Estimates for ideal, clean interfaces

## rhombohedral Pd20Te7(01-12)/tetragonal CoPt(001)
surrogate r2SCAN+rVV10 results
work of interfacial separation: 3.2 J m⁻²

## tetragonal MnIr(101)/wurtzite-derived Mg2PN3(100)
surrogate r2SCAN+rVV10 results
remark: this method failed a lab check: work of separation
work of interfacial separation: 1.67 J m⁻²

## P63/mmc Ti(0001) on P-6m2 ZrTe(10-11)
surrogate r2SCAN+rVV10 results
work of interfacial separation: 3.22 J m⁻²

## cubic PtSn2(110)/cubic ScPtSb(100)
surrogate r2SCAN+rVV10 results
remark: this method failed a lab check: work of separation
work of interfacial separation: 1.49 J m⁻²

## Ga(010)/YPO4(100) interface
surrogate r2SCAN+rVV10 results
remark: this method failed a lab check: a work of adhesion's change between two substrates
work of separation (WoS): 0.42 J m⁻²

## cubic CoSi2(110)/bcc W(110)
surrogate r2SCAN+rVV10 results
work of interfacial separation: 4.76 J m⁻²

## rhombohedral LaCuO3(01-12)/hexagonal PdTe(10-10)
surrogate r2SCAN+rVV10 results
work of interfacial separation: 1.55 J m⁻²

## P4/nmm BaHBr(001) on Pbcm PbO(100)
surrogate r2SCAN+rVV10 results
work of interfacial separation: 0.19 J m⁻²

## P-3m1 TiTe2(0001) on Fddd TiGe2(010)
surrogate r2SCAN+rVV10 results
work of interfacial separation: 0.57 J m⁻²

## rhombohedral Pt3Te4(0001)/rhombohedral Al2O3(0001)
surrogate r2SCAN+rVV10 results
remark: this method failed a lab check: work of separation
work of interfacial separation: 0.49 J m⁻²

## cubic Pd3Sn(110)/cubic K2Se(110)
surrogate r2SCAN+rVV10 results
remark: this method failed a lab check: work of separation
work of interfacial separation: 1.3 J m⁻²

## hexagonal Cd(10-10)/cubic ZrN(100)
surrogate r2SCAN+rVV10 results
work of interfacial separation: 1.35 J m⁻²

## fcc Pd(100)/trigonal NiTe2(0001)
surrogate r2SCAN+rVV10 results
work of interfacial separation: 2.42 J m⁻²

## bcc Li(100)/bcc K(100)
surrogate r2SCAN+rVV10 results
work of interfacial separation: 0.36 J m⁻²

## AlB2-type YbSi2(10-11)/monoclinic Cu2SiSe3(010)
surrogate r2SCAN+rVV10 results
remark: this method failed a lab check: work of separation
work of interfacial separation: 1.2 J m⁻²

## β-W(100)/cubic KBr(110)
surrogate r2SCAN+rVV10 results
remark: this method failed a lab check: work of separation
work of interfacial separation: 0.63 J m⁻²

## P-3m1 SrMg2N2(0001) on P63/mmc BaAgSb(0001)
surrogate r2SCAN+rVV10 results
work of interfacial separation: 0.43 J m⁻²

## δ-Ni2Si(101)/hexagonal Ru(0001)
surrogate r2SCAN+rVV10 results
work of interfacial separation: 4.64 J m⁻²

## hexagonal Ni3N(10-11)/bcc Mo(110)
surrogate r2SCAN+rVV10 results
work of interfacial separation: 4.81 J m⁻²

## cubic CoSi(100)/orthorhombic TiSi(210)
surrogate r2SCAN+rVV10 results
work of interfacial separation: 3.08 J m⁻²

## hexagonal NiAs(10-10)/1T-PdTe2(0001)
surrogate r2SCAN+rVV10 results
work of interfacial separation: 0.7 J m⁻²

## orthorhombic V3B4(110)/tetragonal Mo3B2(100)
surrogate r2SCAN+rVV10 results
work of interfacial separation: 4.83 J m⁻²

## rhombohedral MgTiO3(10-14)/cubic ZrO2(110)
surrogate r2SCAN+rVV10 results
work of interfacial separation: 1.8 J m⁻²

## Na(110)/brookite-structured TiO2(001) interface
surrogate r2SCAN+rVV10 results
remark: this method failed a lab check: a work of adhesion's change between two substrates
work of separation (WoS): 1.15 J m⁻²

## cubic LaPb3(110)/delafossite PtCoO2(0001)
surrogate r2SCAN+rVV10 results
work of interfacial separation: 3.63 J m⁻²

## C15 PrMg2(111)/monoclinic Ir4Si5(100)
surrogate r2SCAN+rVV10 results
work of interfacial separation: 3.02 J m⁻²

## P63/mmc NiAs(10-11) on C2 Ni5Ge3(100)
surrogate r2SCAN+rVV10 results
work of interfacial separation: 2.83 J m⁻²

## hexagonal Y5Ge3(0001)/cubic InP(111)A
surrogate r2SCAN+rVV10 results
remark: this method failed a lab check: work of separation
work of interfacial separation: 2.31 J m⁻²

## marcasite-type CuSe2(101)/orthorhombic SrSn(001)
surrogate r2SCAN+rVV10 results
work of interfacial separation: 1.62 J m⁻²

## hexagonal Zr(0001)/cubic AlP(110)
surrogate r2SCAN+rVV10 results
remark: this method failed a lab check: work of separation
work of interfacial separation: 2.56 J m⁻²

## tetragonal NbP(001)/cubic Ta3Al2C(100)
surrogate r2SCAN+rVV10 results
work of interfacial separation: 4.29 J m⁻²

## F-43m NiMnSb(100) on Fd-3m ZnGa2O4(100)
surrogate r2SCAN+rVV10 results
remark: this method failed a lab check: work of separation
work of interfacial separation: 2.85 J m⁻²